Formula & Functional & Remark & Ideal work of separation [J/m²] \\
\hline
NaYS$_2$(0001) on Ag$_2$GeS$_3$(100) & ML-r²SCAN+rVV10 & this method failed a lab check & 0.4 \\
NiS(11$\bar{2}$0) on t-ZrO$_2$(100) & ML-r²SCAN+rVV10 & this method failed a lab check & 0.9 \\
Fm-3m LaH2(110) on P2/c LuTaO4(010) & ML-r²SCAN+rVV10 & this method failed a lab check & 0.9 \\
Al(111) on CrN(100) & ML-r²SCAN+rVV10 & this method failed a lab check & 1.8 \\